Machine-learning estimates, not calculations

formula & symmetry & case & functional & result \\
\hline
monoclinic ZrO2 & P21/c & Nb on the Zr sublattice and an extra Fe atom between lattice sites on neighbouring sites & ML-estimated HSE06 & fixed-charge binding energy (q = +4) -0.44 eV \\
wurtzite GaN & P63mc & Al_Ga-Cl_i pair & ML-estimated HSE06 & binding energy associated with Al_Ga(0) + Cl_i(+1) → Al_Ga–Cl_i(+1) 0.26 eV \\